Estimates for ideal, clean interfaces

{"formula": "Li(100) deposited on Ni₃C(101̄4)", "xc": "estimated r2SCAN+rVV10", "interface separation energy [J m-2]": 3.07}